Estimates for ideal, clean interfaces

[ML-predicted r2SCAN+rVV10] Zr(0001) on TaSi2(11−21) (remark: this method has passed no lab check, and failed one on pairs that react): separation work = 4.11 J m-2
[ML-predicted r2SCAN+rVV10] P21 Te2O5(100) grown on I-42m Ag2BaGeS4(110): ideal work of separation (W_sep) = 0.99 J m-2
[ML-predicted r2SCAN+rVV10] P4/mcc NbTe4(100) on P63/mmc PtSn(10-10): ideal work of separation (W_sep) = 0.7 J m-2
[ML-predicted r2SCAN+rVV10] R-3 CaPtF6(01-12) grown on P-3m1 Ba5Ta4O15(0001): ideal work of separation (W_sep) = 0.47 J m-2
[ML-predicted r2SCAN+rVV10] Im-3m Nb(100) on I4/mmm Gd2BiO2(001): ideal work of separation (W_sep) = 3.2 J m-2
[ML-predicted r2SCAN+rVV10] Pm-3m Pd3Sn(110) grown on C2/c Cu6Sn5(100): ideal work of separation (W_sep) = 2.75 J m-2
[ML-predicted r2SCAN+rVV10] P-6m2 WC(10-10) grown on Pm-3m ScPt3(100): ideal work of separation (W_sep) = 4.99 J m-2
[ML-predicted r2SCAN+rVV10] P4/mmm MnPt(110) grown on F-43m GaSb(110) (remark: this method failed a lab check: work of separation): ideal work of separation (W_sep) = 2.02 J m-2
[ML-predicted r2SCAN+rVV10] P42/mnm TiO2(100) grown on P21 Te2O5(10-1): ideal work of separation (W_sep) = 0.7 J m-2
[ML-predicted r2SCAN+rVV10] Mg(0001) on Nb2O5(111) (remark: this method failed a lab check: a work of adhesion's change between two substrates): separation work = 1.47 J m-2
[ML-predicted r2SCAN+rVV10] R-3m CsICl2(11-20) grown on Immm Sr2PdO3(001): ideal work of separation (W_sep) = 0.43 J m-2
[ML-predicted r2SCAN+rVV10] Fm-3m Cu(111) grown on P6222 CrSi2(10-10) (remark: this method failed a lab check: work of separation): ideal work of separation (W_sep) = 2.97 J m-2
[ML-predicted r2SCAN+rVV10] P63/mmc Ti3AlC2(0001) grown on P4/mmm NbIr(101): ideal work of separation (W_sep) = 4.59 J m-2
[ML-predicted r2SCAN+rVV10] I4/m Hf5Te4(110) grown on P-3m1 Ta2C(01-11): ideal work of separation (W_sep) = 1.91 J m-2
[ML-predicted r2SCAN+rVV10] I4/mmm HfH2(101) grown on P42/mnm TiO2(110) (remark: this method failed a lab check: work of separation): ideal work of separation (W_sep) = 1.69 J m-2
[ML-predicted r2SCAN+rVV10] P4/mbm RbAlF4(100) grown on P-3m1 CaI2(0001): ideal work of separation (W_sep) = 0.19 J m-2
[ML-predicted r2SCAN+rVV10] Fm-3m ScSe(100) grown on Fm-3m Pb(110): ideal work of separation (W_sep) = 0.59 J m-2
[ML-predicted r2SCAN+rVV10] P4/mmm NbIr(100) grown on R-3c AlF3(10-14) (remark: this method failed a lab check: work of separation): ideal work of separation (W_sep) = 1.32 J m-2
[ML-predicted r2SCAN+rVV10] I222 Ag2BaSnSe4(010) grown on P-3m1 MgI2(0001): ideal work of separation (W_sep) = 0.2 J m-2
[ML-predicted r2SCAN+rVV10] P-3m1 La2O3(01-11) grown on I4/mmm XeF2(101): ideal work of separation (W_sep) = 0.54 J m-2
[ML-predicted r2SCAN+rVV10] Pm-3m MgPd(100) grown on Fm-3m YH2(111): ideal work of separation (W_sep) = 2.48 J m-2
[ML-predicted r2SCAN+rVV10] P63/mmc ScTe(10-10) grown on Fm-3m Pt(110): ideal work of separation (W_sep) = 2.69 J m-2
[ML-predicted r2SCAN+rVV10] P-6m2 TaN(11-20) grown on Fm-3m Pb(100): ideal work of separation (W_sep) = 2.01 J m-2
[ML-predicted r2SCAN+rVV10] I4/m Nb5Se4(110) grown on Pm-3m HfRu(111): ideal work of separation (W_sep) = 2.36 J m-2
[ML-predicted r2SCAN+rVV10] P4/mbm V3B2(100) on Cmcm CaAg(111): ideal work of separation (W_sep) = 2.76 J m-2
[ML-predicted r2SCAN+rVV10] P21/c MoO2(010) grown on Fm-3m CoSi2(111): ideal work of separation (W_sep) = 1.7 J m-2
[ML-predicted r2SCAN+rVV10] Pm-3m LaMg(110) grown on P4/nmm BiOI(001) (remark: this method failed a lab check: work of separation): ideal work of separation (W_sep) = 0.67 J m-2
[ML-predicted r2SCAN+rVV10] Cmcm YGe(001) grown on Pnma BaCO3(101) (remark: this method failed a lab check: work of separation): ideal work of separation (W_sep) = 0.91 J m-2
[ML-predicted r2SCAN+rVV10] R-3c LaAlO3(01-12) grown on I4/mmm Sr2TiO4(001): ideal work of separation (W_sep) = 1.13 J m-2
[ML-predicted r2SCAN+rVV10] P-31c Ti6O(10-10) on P-6m2 ZrTe(10-11): ideal work of separation (W_sep) = 2.91 J m-2
[ML-predicted r2SCAN+rVV10] P-3m1 Ta2C(0001) grown on Pm-3n Nb3Sn(110): ideal work of separation (W_sep) = 4.7 J m-2
[ML-predicted r2SCAN+rVV10] I41/amd TiO2(101) on F-43m CuCl(110): ideal work of separation (W_sep) = 0.69 J m-2